formula; space group; system; functional; remark; result
LiNbOCl4; C2; -; ML-r2SCAN+rVV10; -; estimated electronic band gap 2.73 eV
MoRe2As7; Cmce; pair of As_Mo and Mo_As antisite defects, charge: 0; ML-r2SCAN+rVV10; -; formation energy of a pair of neighbouring anti-site defects 3.74 eV
LaGeN2; C2/c; -; ML-DFT-r2SCAN; -; optical dielectric constant 7.10
Ca4P2I; R-3m; -; ML-DFT-r2SCAN; -; bulk modulus B_0 29.9 GPa
CaNi5In; R-3m; -; ML-DFT-r2SCAN; -; G-modulus 57 GPa
GaAs/Ge0.875Sn0.125 on InP(001); -; -; ML-HSE06+SOC; this method failed a lab check; VBM of GaAs relative to Ge0.875Sn0.125 -0.48 eV
RbScO2; I41/amd; at 300 K; ML-DFT-r2SCAN; -; isotopically pure lattice thermal conductivity 4.9 W m⁻¹ K⁻¹
SrSb2F12; P21; F vacancy; ML-DD-RSH-CAM; further charges may be stable; trap level E_t − E_v (+/0) 8.23 eV
YAu6Ga2; C2/m; -; ML-PBEsol+SOC; -; room-temperature resistivity 24.5 μΩ·cm
Sr9Zr7ScNbO26; Cmc21; (110) surface plane; ML-DFT-r2SCAN; -; E_surf 1.20 J m⁻²
Th2ScCPO2; R3m; (10-10) surface; ML-DFT-r2SCAN; -; VBM depth below vacuum 3.78 eV
Pd4Cu3Mn; I4/mmm; -; ML-DFT-r2SCAN; -; bulk modulus B_0 165 GPa